Neither calculated nor measured, every value below is a machine-learned model's estimate of what the named method would find. Some random noise has been added.

In the case of an extra Cu atom between lattice sites at the Si(111) face beneath a layer of Mg (remark: an idealized interface), the segregation energy per atom (most stable interface position minus a position inside the semiconductor) from ML-predicted r2SCAN is -0.91 eV.
Next is C on As's site next to interstitial Ru in cubic BAs (F-43m), where ML-predicted HSE06 puts the binding energy of the complex (positive means attraction) for neutral defects at 2.3 eV.
In this work, the binding energy (positive if bound) for neutral defects for the Cl(N)-Ta(i) complex in h-BN at the ML-predicted HSE06 level is 2.1 eV.
[ML-predicted HSE06] The total complex binding energy (summed formation energies of the neutral constituents minus that of the neutral cluster) for a monovacancy with one Ga and one B substituted in its first shell in α-germanium is 0.4 eV.
For interstitial Al next to interstitial Hf in 2H-MoS2 (P63/mmc), ML-predicted HSE06 gives the binding energy (positive if they attract) (between neutral defects) as 0.5 eV.
The table lists the ML-predicted HSE06 binding energy (positive if they attract) (between neutral defects) for a substitutional Ni impurity at the Al site next to a substitutional Ba impurity at the La site (NiAl–BaLa) in rhombohedral lanthanum aluminate (R-3c, #167) as 0.5 eV.
For diamond-cubic Ge containing the S interstitial attached to a complex of one vacancy and two Te on adjoining lattice sites, we find the ML-predicted HSE06 interstitial trapping energy (energy before capture minus energy after, neutral charge states throughout) to be 2.4 eV.
For reference, the ML-predicted HSE06 binding energy of the complex (energy cost of separating the pair) for neutral pair from neutral constituents for the selenium-manganese pair (Se$_{Ge}$–Mn$_{Si}$) in zincblende Si$_{0.5}$Ge$_{0.5}$ (#216, alloy in an ordered configuration) is 2.3 eV.
As for a single Ti interstitial at the plane of contact between RhSi and SiGe(001) (remark: an idealized interface), the solute segregation energy (energy with the dopant at its preferred interface site less that with it in the semiconductor) with ML-predicted r2SCAN comes out at about -2.8 eV.
